Machine-learning estimates, not calculations

Compound	Symmetry	Case	Theory	Remark	Result
crystalline InGaZnO4, with Ga and Zn ordered in rows	-	Ge occupying one Ga site and the Fe_In substitutional defect on neighbouring sites	ML-predicted HSE06	-	binding energy when E_F lies at the valence band's top -0.34 eV
wurtzite ZnO	-	nearest-neighbor pair of Nb at a Zn site and a C_O substitution	surrogate HSE06	shallow levels aren't counted	thermodynamic charge transition level (+3/+2) from the valence band 0.41 eV
alpha-quartz SiO2	P3221	vacancy left by a missing Si atom immediately neighbouring substitutional N on the O site	ML-estimated HSE06	-	complex binding energy for total charge 0 3.3 eV
cubic GaP	-	one Se atom in place of a host P atom directly beside interstitial Ga	surrogate HSE06	-	binding energy at E_F = the conduction band's bottom 0.79 eV
4H-SiC	-	-1 state of H_Si–V_Si pair	ML-estimated r2SCAN	-	migration enthalpy 4.4 eV
anatase TiO2	-	first-neighbour pair formed by the Li_Ti substitutional defect and substitutional Te on the O site	ML-estimated HSE06	-	binding energy (positive if they attract) (Fermi level at the host's own trapped hole's level) -0.19 eV
AlAs	F-43m	Re_int [+1], zinc-blende	surrogate HSE06	-	migration barrier 1.43 eV
HfZrO4	Pc	nearest-neighbour pair of a vacancy on the Zr sublattice and the Zr vacancy, an ordered alloy	ML-predicted HSE06	-	energy released by the reaction v_Zr(-1) + v_Zr(-1) → v_Zr–v_Zr(-2) 1.42 eV